Estimates, from a fitted model

ML-estimated refractive index:
Cd0.65Zn0.35GeN2 = 2.36
Ba3SiGe2O5 = 2.24
SnH8N2F6 = 1.44
CuK7As4O14F = 1.56
Ho2Ba3O6 [#139] = 1.96
HAlMo2O8 = 1.84
Bi2Ca3H12O12 [#230] = 1.81
Pb0.516Cd0.398Sr0.0842Sn0.0009F2 [#225] = 1.68
MnRb4Sn2Cl2O4 = 1.83
CaMn0.98Al0.02TiO4 = 2.15
BeCrSiO5H = 1.81
BaNaZnSiF9 = 1.41
RbAgMg2P2 = 2.87
Ba2GeB2O7 = 1.77
Gd0.5Y1.5TiO5 = 2.10
SrCaB2O5 = 1.67
K2AgInCl6 = 1.68
SmLaO3 [#62] = 2.10
HfEu2F8 = 1.52
NH4Co0.8Cu0.2F3 = 1.49
CeClO5 = 1.74
CsIBr2 = 1.84
RuSe0.098S1.862 = 3.75
RbSi2BO6 [#19] = 1.57